{"formula": "Fm-3m Pt(100) on I-42d MgGeAs2(001)", "xc": "ML-r2SCAN+rVV10 with HSE06 band edges", "remark": "this method failed a lab check", "Schottky barrier to the conduction band [eV]": 1.04}
{"formula": "amorphous C59H41 at 1.704 g/cm³", "xc": "ML-r2SCAN+rVV10", "remark": "a learned potential made the glass", "E_form [eV per atom]": 0.15}
{"formula": "AlAsPIrO8", "sg": "P63/mmc", "xc": "ML-r2SCAN+rVV10", "heat of formation [eV per atom]": -1.85}
{"formula": "orthorhombic ordered Mg0.5Zn0.5Te", "sg": "#33", "case": "point defect V_Te^{0}, Te-rich chemical potentials", "xc": "ML-r2SCAN+rVV10", "E_f [eV]": 3.61}
{"formula": "orthorhombic ordered Mg0.75Zn0.25O", "sg": "#44", "case": "calculated at 300 K", "xc": "ML-DFT-r2SCAN", "lattice contribution to thermal conductivity in the isotopically pure limit [W/(m·K)]": 40}
{"formula": "trigonal BaMg2Sb2 (10-11)/trigonal Hf2N2S (0001), lattice match 2", "xc": "ML-r2SCAN+rVV10 with HSE06 band edges", "hole barrier from BaMg2Sb2 into Hf2N2S [eV]": 1.33}
{"formula": "Na3YCl6", "sg": "P21/c", "xc": "ML-DFT-r2SCAN", "ion-clamped dielectric constant (r²SCAN)": 2.69}
{"formula": "tetragonal Zn4CuSc5", "sg": "#123", "xc": "ML-DFT-r2SCAN", "bulk modulus B0 [GPa]": 85}
{"formula": "monoclinic SrCsAsS4", "sg": "#11", "xc": "ML-r2SCAN+rVV10", "mh* [mₑ]": 1.32}
{"formula": "AcZn2VN4", "sg": "I-42m", "xc": "ML-DFT-HSE06", "ε∞": 7.19}
{"formula": "Pd3Ca on amorphous Al2O3", "xc": "ML-DFT-r2SCAN", "remark": "a learned potential made the glass", "work of separation W_sep without relaxation [J m-2]": 1.80}
{"formula": "amorphous In31Ge13Se44S12", "xc": "ML-DFT-r2SCAN", "remark": "a learned potential made the glass", "static k value": 18.3}